Rough figures, taken from calculations and perturbed at random.

For zinc substituted for germanium or silicon at the interface of Si0.75Ge0.25 grown on Si(110) (1.19·10¹⁴ at./cm²) (remark: the alloy is an ordered stand-in), the approximate HSE interface segregation energy E_seg with respect to bulk Si is about -0.3 eV.
Applied to scandium sitting on aluminum or gallium sites where the AlAs layer meets the underlying GaAs(001) (1.56·10¹⁴ at./cm²), approximate r²SCAN gives the segregation energy from bulk AlAs as 0.05 eV.
As for interstitial P (P(i)) diffusion in β-Ga2O3 (q = +5) (remark: In r2SCAN a form with the displaced host atom further from the guest, or the host further rearranged, lies up to 0.2 eV below the lowest compact form), the migration barrier along [0 1 0] with approximate HSE comes out at 2.22 eV.
Approximate HSE06 + spin-orbit coupling | the Zn0.375Cd0.625Se/Hg0.25Zn0.75S0.0625Se0.9375 heterojunction on a (001) InP substrate | valence band offset (first layer relative to the second layer) | about -0.09 eV
Modelling the O interstitial at the interface between GaAs and the Ge(110) substrate (1.46·10¹⁴ at./cm²) with approximate r²SCAN, one finds that the band line-up shift (GaAs minus Ge) is 0.05 eV.
Modelling an YOF(0001)/Bi2Te3(0001) stack with approximate r²SCAN+rVV10 with HSE06 band edges, one finds that the conduction band offset (film relative to the substrate) is 4.2 eV.
System: B-doped a-Ti0.50(Si,Ge)0.50/Si0.5Ge0.5 contact sample 6 (dopant on Si site 3, layer 1, coordination: 4 Ti + 2 Si); functional: approximate r²SCAN (VASP, relaxed); segregation energy ΔE_seg vs. bulk: about 0.14 eV.
Note that the approximate HSE06 + spin-orbit coupling valence band offset (first layer relative to the second layer) for the GaAs/In0.375Ga0.625As heterojunction on a (001) GaAs substrate is -0.14 eV.
